* AuHg2InS4 (I-42m), (110) surface: ML-r²SCAN surface energy 0.23 J/m2
* Na2MgGaO4 (Pc, No. 7): ML-r2SCAN+rVV10 predicted band gap 2.13 eV
* CdIn2GeAs4 (I-42m, No. 121), Ga_Ge: ML-r2SCAN+rVV10 with HSE06 band edges (remark: further charges may be stable) transition level above valence band (0/-1) 0.00 eV
* Te3Pd2Ge2 (Immm, No. 71): ML-r2SCAN+rVV10 energy of formation -0.19 eV/atom
* Ti5Ge3/gallium antimonide (110): ML-r²SCAN interface energy 0.89 J/m²
* rhombohedral thallium antimony telluride (10-14) on cubic HfRu (111): ML-r2SCAN+rVV10 (remark: this method failed a lab check) work of separation 2.86 J/m²
* BaAgCrS3 (P21/m, No. 11): ML-HSE06 predicted band gap 1.62 eV
* In0.625Al0.375P/Al0.875Ga0.125As on Al0.5Ga0.5P(001): ML-HSE06 + spin-orbit coupling (remark: this method failed a lab check) electron barrier from the first layer into the second -0.04 eV
* La3TaO7 (Pnma, No. 62): ML-PBE0 predicted band gap 5.94 eV
* amorphous Si53Ta30Sc17 oxide: ML-r²SCAN (remark: a learned potential made the glass) formation energy -3.03 eV/atom
* Ti2Ga on diamond(110): ML-r2SCAN with HSE06 band edges (remark: this method failed a lab check) electron barrier 4.29 eV
* BaCoOSe (P63mc): ML-r²SCAN (remark: without LO-TO splitting) top optical phonon 597 cm-1
* NbIn (P4/mmm, No. 123), (211) surface plane: ML-r²SCAN surface energy 1.47 J/m2
* CaS3 (calcium trisulfide) (P-421m, No. 113), (101) surface plane: ML-r²SCAN ionization energy 5.11 eV
* Al0.4375Ga0.5625As0.4375P0.5625/CdTe0.0625S0.9375 heterojunction on GaAs(110): ML-HSE06 + spin-orbit coupling (remark: this method failed a lab check) electron barrier from the first layer into the second -0.85 eV
* K3RhO3 (P-1, No. 2): ML-HSE06 electronic permittivity 3.10
* NaHoW2O8 (P2/c, No. 13), 300 K: ML-r²SCAN isotopically pure lattice thermal conductivity 2.13 W/(m K)
* Rb7Tl3InNi14F41 (P1, No. 1): ML-HSE06 electronic permittivity 2.41
* amorphous Sr/Hf-doped ZrO₂ (17 cation % Sr and 5 cation % Hf): ML-r2SCAN+rVV10 (remark: a learned potential made the glass) formation energy -3.64 eV/atom
* film of cubic holmium arsenide (100) on orthorhombic scandium(III) sulfide (001): ML-r2SCAN+rVV10 with HSE06 band edges (remark: this method failed a lab check; 4f levels left out) electron barrier 0.39 eV
* AmZn2SbW3O10 (P21/m, No. 11): ML-r2SCAN+U predicted band gap 0.47 eV
* L21 Co2TaSi, (111) surface plane: ML-r²SCAN surface energy 2.30 J/m2
* Ba2YRh4In3 (P4/mmm, No. 123): ML-r²SCAN energy of formation -0.55 eV/atom
* Sc6Ru2H (P21/c): ML-r²SCAN bulk modulus 85 GPa
* SrMg2Sb2 (P-3m1, No. 164), La_Sr, growth conditions giving the lowest defect formation energy: ML-r2SCAN+rVV10 with HSE06 band edges (remark: further charges may be stable) formation energy with Fermi level in mid gap -0.25 eV
* Cr3NiPt12 (P4/mmm, No. 123): ML-r²SCAN energy of formation -0.27 eV/atom
* SrIr3Si3 (I4/mmm): ML-r²SCAN predicted band gap 0.00 eV
* Ca2Mn2TiO8 (C2/m, No. 12), (31-1) surface plane, from the bulk band edges: ML-r2SCAN+U ionization energy 6.51 eV
* W16.2Hf11.7O72.1 glass: ML-r2SCAN+rVV10 (remark: a learned potential made the glass) density 6.54 g/cm³
* β-Ga2O3/β-Al1.5Ga0.5O3 on β-Ga2O3(010): an ML model of a dielectric-dependent hybrid + spin-orbit coupling (remark: this method failed a lab check) electron barrier from the first layer into the second 1.46 eV
* Te25.7Hf7.7O66.7 glass: ML-r2SCAN+rVV10 (remark: a learned potential made the glass) density 6.12 g/cm³
* Ba2SrSi3Se3O18 (P-6c2, No. 188): ML-r²SCAN hole mass 3.6 m_e